Estimates only: a machine-learned model predicted what each named method would give, and no value below is a calculation or measurement. Some random noise has been added.

Applied to a dopant-vacancy complex of composition Be2V in silicon with interstitial Au attached, surrogate HSE06 gives the neutral-interstitial binding energy as about 5.1 eV.
The surrogate HSE06 data give the defect-pair binding energy for the nearest-neighbour configuration of the Pt-on-Ge substitution and an interstitial Pt atom in SiGe, ordered as zinc blende (the real alloy is random) (remark: all defects neutral) as about 1.40 eV.
For a vacancy whose nearest neighbours include four Zn in Ge with a single Pd interstitial attached (remark: all defects neutral), the stepwise interstitial binding energy at the surrogate HSE06 level of theory is 1.5 eV.
Modelling the 1NN complex of substitutional Fe on the Si site with a single Sn atom replacing Si in Si with surrogate HSE06, one finds that the neutral-pair binding energy (positive when the pair is more stable than its separate neutral parts) is 0.2 eV.
Estimated total binding energy (fully separated minus clustered, neutral charge states throughout) for a complex of one vacancy and two P and two B on adjoining lattice sites in germanium (surrogate HSE06): 3.3 eV.
The pair binding energy (neutral charge states, negative if unbound) for substitutional Ru on the Si site immediately neighbouring Fe at a site normally held by Si in SiGe, ordered as zinc blende (the real alloy is random), according to surrogate HSE06, is 0.6 eV.
Based on surrogate HSE06, the overall cluster binding energy (all species neutral, positive when more stable than the fully separated parts) for the vacancy-centred MgZnV cluster in silicon is estimated at 3.9 eV.
The predicted pair binding energy for the first-neighbour pair formed by one Al atom in place of a host Ge atom and substitutional N on the Ge site in Ge (Fd-3m) (remark: all defects neutral), using surrogate HSE06, is 2.07 eV.
In surrogate HSE06, the neutral-pair binding energy (positive when the pair is more stable than its separate neutral parts) associated with substitutional Si on the Ge site and one N atom in place of a host Ge atom side by side in Ge (Fd-3m) is 0.0 eV.
The surrogate HSE06 functional places the interstitial binding energy (relative to the existing neutral cluster and a distant neutral interstitial, positive if bound) for the complex formed when one Ru atom in an interstitial position joins a vacant site bordered by three Zn in substitutional positions in Ge at 2.2 eV.
Modelling an interstitial Cr atom and the W interstitial in adjacent positions in the SiGe lattice with surrogate HSE06, one finds that the neutral complex binding energy is 0.64 eV.
For the complex formed when one Pt atom in an interstitial position joins the vacancy-dopant cluster GeV in silicon, the attachment energy (one extra neutral interstitial joining a neutral cluster, positive if bound) expected from surrogate HSE06 is about 4.90 eV.
The surrogate HSE06 result for the trap binding energy (last interstitial only, all species neutral, positive if trapped) of an interstitial H atom trapped by a complex of one vacancy and four Te on adjoining lattice sites in Si (Fd-3m) is about 0.6 eV.
Method: surrogate HSE06; property: pair binding energy; structure: SiGe (F-43m) with Al substituting for Si sitting right next to the Sc-on-Ge substitution (remark: all defects neutral); value: 0.70 eV.
We report the surrogate HSE06 pair binding energy (energy of the isolated neutral defects minus that of the neutral pair) for the Al-on-Si substitution and one Pd atom in an interstitial position side by side in SiGe as 1.3 eV.
The binding energy (drop in energy from two distant neutral defects to one neutral pair) obtained with surrogate HSE06 for the 1NN complex of Mo occupying one Si site with Ag occupying one Si site in silicon is about 0.3 eV.
In this work, the total vacancy-dopant binding energy for a dopant-vacancy complex of composition SnAs2V in Si (remark: all defects neutral) at the surrogate HSE06 level is 4.1 eV.
